amorphous Ti84Ge16 oxide by ML-r2SCAN with HSE06's shift (remark: a learned potential made the glass; this method failed a lab check) → predicted Tauc band gap 4.08 eV
SbPt on amorphous Al2O3 by ML-DFT (r2SCAN) (remark: a learned potential made the glass) → unrelaxed work of separation 0.19 J m-2
interface between Be and AlGaAs2 (001) by ML-DFT (r2SCAN) → specific interfacial energy 1.64 J m-2
Al2In12Sn3Ge7Se36 (R3m) by ML-r2SCAN+rVV10 → predicted band gap Eg 0.25 eV
P-3c1 Mg4Nb2O9(0001) on P-3m1 SrZn2As2(0001) by ML-r2SCAN+rVV10 with HSE06 band edges → valence band offset of Mg4Nb2O9 with respect to SrZn2As2 -3.43 eV
Ta2Al (101) surface (I4/mcm) by ML-DFT (r2SCAN) → vacuum work function 4.10 eV
BeScAlTiO6 (P1), (100) surface by ML-DFT (r2SCAN) → VBM depth below vacuum 6.87 eV
Re3Ba on amorphous ZrO2 by ML-DFT (r2SCAN) (remark: a learned potential made the glass) → unrelaxed work of separation 2.17 J m-2
NaBaAlH6 (P21/c) by ML-DFT (r2SCAN) → formation energy from the elements -0.40 eV per atom
Na3BN2 (P42/mnm) by ML-DFT (r2SCAN) (remark: without LO-TO splitting) → highest Γ-point phonon frequency 1747 cm-1
Sr3Ca3N4 (R-3c) by ML-DFT (r2SCAN) → static relative permittivity 20.6
TiCoIrSi (100) surface (F-43m) by ML-DFT (r2SCAN) → VBM depth below vacuum 4.06 eV